Surrogate-model predictions

When cubic Ta(111)/cubic Fe(100) is calculated with surrogate r2SCAN+rVV10, the work of interfacial separation is 4.6 J/m2.

When CuAu(101) in contact with V-terminated A15-type V3Si(111) is calculated with surrogate r2SCAN+rVV10 (remark: this method has passed no lab check, and failed one on pairs that react), the work of separation (WoS) is 3.5 J/m2.

We ran surrogate r2SCAN+rVV10 on cubic SrMg(110)/hexagonal PdTe(10-10) and found that its work of interfacial separation is 2 J/m2.